Machine-learning estimates, not calculations

theta-Al2O3 (C2/m), Si_O-Zr_Al complex by ML-HSE06 -> binding energy of the 0 complex 1.25 eV
3C-SiC (#216), substitutional B on the Si site adjacent to a vanadium interstitial defect by estimated DFT-HSE06 -> complex binding energy for neutral defects (positive means attraction) 3.47 eV
ZrO2, Nb_i(+3), monoclinic by ML-HSE06 -> migration enthalpy 2.36 eV
polar orthorhombic HfO2, V_O defect in the first coordination shell of one Cr atom in an interstitial position by estimated HSE06 (remark: shallow levels aren't counted) -> transition level above valence band (+2/+1) 3.59 eV
wurtzite GaN, single W atom replacing Ga and S occupying one N site side by side by surrogate HSE06 -> complex binding energy for total charge +3 -1.2 eV
α-quartz SiO2, Li_Si-V_O pair by ML-estimated HSE06 -> binding energy (positive if they attract) (Fermi level at mid-gap) 4.23 eV
rutile TiO2, Nb on Ti's site next to P on Ti's site by ML-estimated HSE06 -> binding energy when E_F lies at the host's own trapped hole's level 0.09 eV
BN (F-43m), 1NN complex of the Cu interstitial with the C-on-N substitution by ML-estimated HSE06 -> binding energy with pair and constituents neutral 5.39 eV
diamond cubic Si, single W atom replacing Si and the Cl_i defect on neighbouring sites by ML-estimated HSE06 (remark: shallow levels aren't counted) -> transition level above valence band (+2/+1) 0.03 eV
rutile SnO2 (P42/mnm), N at a site normally held by O and one N atom in place of a host O atom side by side by ML-estimated HSE06 -> energy gain upon N_O(0) + N_O(0) → N_O–N_O(0) 0.32 eV
GaP (F-43m), Sb migration by the interstitial mechanism, zinc-blende, charge +1 by surrogate HSE06 -> hopping barrier for long-range diffusion 1.03 eV
HfZrO4 (Pc), Cu_i interstitial beside a Na atom occupying a Zr site, an ordered alloy by estimated HSE06 -> binding energy (attraction positive) for Na_Zr(0) + Cu_i(+2) → Na_Zr–Cu_i(+2) 0.86 eV